Estimates for ideal, clean interfaces

When the monoclinic MoTe2(001)/orthorhombic CoB(001) interface is calculated with estimated r2SCAN+rVV10, the interfacial work of separation is 1.11 J m⁻². When CuPd(110)/VN(110) (rock salt type) is calculated with estimated r2SCAN+rVV10 (remark: this method has passed no lab check, and failed one on pairs that react), the interfacial work of separation is 3.13 J m⁻².